{"formula": "Ta2AlC/AlN(000-1) stack", "xc": "ML-r²SCAN with HSE06 band edges", "remark": "this method failed a lab check", "n-SBH [eV]": 2.7}
{"formula": "NiBi2/6H-SiC(0001) stack", "xc": "ML-r²SCAN with HSE06 band edges", "remark": "this method failed a lab check", "n-SBH [eV]": 1.1}
{"formula": "Rh/6H-SiC(0001) stack", "xc": "ML-r²SCAN with HSE06 band edges", "remark": "this method failed a lab check", "n-SBH [eV]": 1.7}
{"formula": "Eu on ZnO(10-10)", "xc": "ML-r²SCAN with HSE06 band edges", "remark": "this method failed a lab check", "n-SBH [eV]": -0.2}
{"formula": "Mo2S3/c-BN(001) stack", "xc": "ML-r²SCAN with HSE06 band edges", "remark": "this method failed a lab check", "n-SBH [eV]": 3.5}
{"formula": "Er5Si3/β-Ga2O3(-201) stack", "xc": "ML-r²SCAN with HSE06 band edges", "remark": "this method failed a lab check; 4f levels left out", "n-SBH [eV]": -0.3}
{"formula": "Mg2Au/ZnO(000-1) stack", "xc": "ML-r²SCAN with HSE06 band edges", "remark": "this method failed a lab check", "n-SBH [eV]": 0.1}
{"formula": "CrB2 on ZnS(001)", "xc": "ML-r²SCAN with HSE06 band edges", "remark": "this method failed a lab check", "n-SBH [eV]": 1.2}
{"formula": "Rh3Se8/F-terminated diamond(110) stack", "xc": "ML-r²SCAN with HSE06 band edges", "remark": "this method failed a lab check", "n-SBH [eV]": 1.3}
{"formula": "TaSi2/3C-SiC(110) stack", "xc": "ML-r²SCAN with HSE06 band edges", "remark": "this method failed a lab check", "n-SBH [eV]": 0.5}
{"formula": "LaSn3/Ge(111) stack", "xc": "ML-r²SCAN with HSE06 band edges", "remark": "this method failed a lab check", "n-SBH [eV]": 0.4}
{"formula": "Lu5Si3 on Si(111), with segregated Zn", "xc": "ML-r²SCAN with HSE06 band edges", "remark": "this method failed a lab check", "n-SBH [eV]": 0.3}